Estimates from a network trained on simulations (not simulated directly).

| Formula | Symmetry | Theory | Result |
|---|---|---|---|
| SrBi2Se4 | No. 166 | ML-r²SCAN | ε_∞ 10.3 |
| Rb2Zn2ThSeO4 | No. 63 | ML-r²SCAN | ion-clamped dielectric constant (r²SCAN) 3.86 |
| SrGaF5 | P212121 | ML-HSE06, on the structure from r2SCAN | ε_∞ 2.15 |
| columbite calcium metaniobate | - | ML-HSE | ε_∞ 4.08 |
| SrTa4O11 | No. 182 | ML-HSE | ε_∞ 4.42 |
| lithium chromium pyrophosphate | No. 4 | ML-HSE | ε_∞ 2.85 |
| In2Te3S2 | No. 12 | ML-r²SCAN | ε_∞ 9.6 |
| Na10Cr2W3O20 | No. 1 | ML-r²SCAN | ε_∞ 2.79 |
| NbZn2InN4 | No. 4 | ML-r²SCAN | ion-clamped dielectric constant (r²SCAN) 6.64 |
| TaSe(PSe4) | P4/n | ML-HSE | ε_∞ 7.50 |
| ErPtSb | No. 216 | ML-r2SCAN and r2SCAN+rVV10 | ε_∞ 17.2 |
| LaAlSnO5 | No. 55 | ML-r²SCAN | ε_∞ 3.83 |